Machine-learning estimates, not calculations

Q: What does ML-predicted r²SCAN+rVV10 give for a film of CuAl(10-1) [C2/m] on CaS(100) [Fm-3m] (remark: this method failed a lab check: work of separation)?
A: The work of separation per unit area is 1.05 J m⁻².

Q: What does ML-predicted r²SCAN+rVV10 give for the Ca(001)/B-terminated ReB2(0001) interface (remark: this method has passed no lab check, and failed one on pairs that react)?
A: The interface separation energy is 2.72 J m⁻².